Neural-network predictions for materials that may not exist (not simulated directly):

When P8Ta3V3 (No. 26) is calculated with ML-r²SCAN, the lightness (L*) is 74. We ran ML-r²SCAN on Ga5Sc2Y4 (No. 10) and found that its reflectance at 450 nm is 49 %. When Ti3S2 (I4/mmm) is calculated with ML-r2SCAN+rVV10, the imaginary part of the interband dielectric function at 0.5 eV is 25. When a neutral vacancy on the N sublattice in CN4 (No. 166) (N-rich regime) is calculated with ML-r²SCAN, the Δμ_tot is 1.0 Bohr magnetons. When H10N6P2S (No. 14) is calculated with ML-r2SCAN with spin–orbit coupling, the k-linear spin-splitting coefficient of the valence band is 0.000 eV Å. When GaHf2Si (No. 38) is calculated with ML-r²SCAN, the imaginary part of the interband dielectric function at 1 eV is 21. When AuCa4Re3Rh2 (No. 123) is calculated with ML-r²SCAN, the mean sound speed is 2.3 km/s. We ran ML-r²SCAN on C2Ga2Mn3Ti (No. 156) and found that its 12 component of the elastic stiffness tensor in Voigt notation is 79 GPa.